Estimated by a model fitted to DFT

When B2 VTc(111) on triclinic HfZrO<sub>4</sub>(001) [baddeleyite (001)] is calculated with ML-r2SCAN+rVV10 (remark: this method failed a lab check: work of separation), the interface separation energy is 2.57 J m-2.
When cubic TiIr<sub>3</sub>(100) on cubic KBr(110) is calculated with ML-r2SCAN+rVV10 (remark: this method failed a lab check: work of separation), the interface separation energy is 0.64 J m-2.
When cubic ScPt<sub>3</sub>(111) on β-TeO<sub>3</sub>(0001) is calculated with ML-r2SCAN+rVV10 (remark: this method failed a lab check: work of separation), the interface separation energy is 3.54 J m-2.
We ran ML-r2SCAN+rVV10 on cubic TaC(100) on orthorhombic Pb<sub>3</sub>O<sub>4</sub>(100) (remark: this method failed a lab check: work of separation) and found that its interface separation energy is 2.33 J m-2.
We ran ML-r2SCAN+rVV10 on B2 HoMg(100) on tetragonal CoPt(101) and found that its interface separation energy is 3.79 J m-2.
When Pm-3m TbMg(100) on Im-3m Cs(100) is calculated with ML-r2SCAN+rVV10, the interface separation energy is 0.6 J m-2.
We ran ML-r2SCAN+rVV10 on P-62m Pd2Ge(11-21) on Pm-3m YPd3(111) and found that its interface separation energy is 3.02 J m-2.
We ran ML-r2SCAN+rVV10 on antiperovskite Ti<sub>3</sub>AlN(100) on cubic CsHgF<sub>3</sub>(100) (remark: this method failed a lab check: work of separation) and found that its interface separation energy is 3.72 J m-2.
We ran ML-r2SCAN+rVV10 on cubic ZrRh<sub>3</sub>(110) on tetragonal SnO(001) (remark: this method failed a lab check: work of separation) and found that its interface separation energy is 2.17 J m-2.
When C15 YPt<sub>2</sub>(110) on bcc Ra(110) is calculated with ML-r2SCAN+rVV10, the interface separation energy is 2.2 J m-2.
We ran ML-r2SCAN+rVV10 on orthorhombic NiFe<sub>2</sub>O<sub>4</sub>(100) [spinel (110)] on half-Heusler LiAlSi(110) and found that its interface separation energy is 2.39 J m-2.
We ran ML-r2SCAN+rVV10 on δ-Ni<sub>2</sub>Si(001) on tetragonal LaOF(100) (remark: this method failed a lab check: work of separation) and found that its interface separation energy is 1.05 J m-2.
When rhombohedral KPrTe<sub>2</sub>(10-14) on monoclinic MgWO<sub>4</sub>(010) is calculated with ML-r2SCAN+rVV10, the interface separation energy is 0.62 J m-2.
We ran ML-r2SCAN+rVV10 on CoAl(110) on Sr-ended SrSnO3(010) (orthorhombic perovskite structure) (remark: this method failed a lab check: a work of adhesion's change between two substrates) and found that its work of interfacial separation per unit area is 0.97 J m-2.
We ran ML-r2SCAN+rVV10 on tetragonal K<sub>2</sub>HgO<sub>2</sub>(001) on rock-salt LiF(100) and found that its interface separation energy is 0.26 J m-2.
When F-43m GaN(110) on P4/nmm BaHI(001) is calculated with ML-r2SCAN+rVV10, the interface separation energy is 0.56 J m-2.